1. CsInMo2O8 in P-31m, O vacancy hopping, ion charge: -2, path: the easiest: ML-r2SCAN on a learned potential's paths migration barrier 0.8 eV
2. MgTiO3 (magnesium titanate) in R-3, interstitial Mg diffusion, ion charge: 2, path: the easiest: ML-r2SCAN on a learned potential's paths migration barrier 2.2 eV
3. Cu3SiGe8O21 in Pca21, Cu vacancy hopping, ion charge: 2, path: the easiest: ML-r2SCAN on a learned potential's paths migration barrier 1.9 eV
4. Sb3O3(BO3) in P-1, interstitial O diffusion, ion charge: 2, path: the easiest: ML-HSE06 on a learned potential's paths migration barrier 0.7 eV
5. CdGa2SnAs4 in I-42m, Cd migration by the vacancy mechanism, charge: 2, path: the easiest: ML-r2SCAN+rVV10 on a learned potential's paths migration barrier 1.8 eV
6. InMoO3 in P21/c, O vacancy hopping, path: the easiest: ML-r2SCAN on a learned potential's paths migration barrier 0.7 eV
7. Y2GdO2 in I4/mmm, O vacancy hopping, path: the easiest: ML-r2SCAN on a learned potential's paths migration barrier 1.9 eV
8. Sr3La(GeN2)2F5 in Cm, F vacancy hopping, ion charge: -1, path: the easiest: ML-r2SCAN on a learned potential's paths migration barrier 0.6 eV
9. Zr3Ge in P42/n, interstitial Zr diffusion, path: the easiest: ML-r2SCAN on a learned potential's paths migration barrier 0.4 eV
10. BaPtO3 (barium platinate) in Pm-3m, interstitial Ba diffusion, ion charge: 2, path: the easiest: ML-r2SCAN on a learned potential's paths migration barrier 0.9 eV
11. Bi2Te3 in R-3m, Te migration by the interstitial mechanism, path: the easiest: ML-r2SCAN+rVV10 on a learned potential's paths migration barrier 0.6 eV
12. ZnSiN in P4/nmm, N vacancy hopping, path: the easiest: ML-r2SCAN on a learned potential's paths migration barrier 2.0 eV
13. GaAl3Te6 in P-1, Te migration by the interstitial mechanism, charge: 2, path: the easiest: ML-HSE06 on a learned potential's paths migration barrier 0.4 eV
14. Ag6AsPSe8 in R32, Ag migration by the interstitial mechanism, charge: 1, path: the easiest: ML-r2SCAN on a learned potential's paths migration barrier 0.2 eV
15. PtIrGa2 in P21/c, interstitial Pt diffusion, path: the easiest: ML-r2SCAN on a learned potential's paths migration barrier 1.0 eV
16. Sb2Si3S6 in P-1, Si migration by the interstitial mechanism, charge: 1, path: the easiest: ML-r2SCAN on a learned potential's paths migration barrier 0.8 eV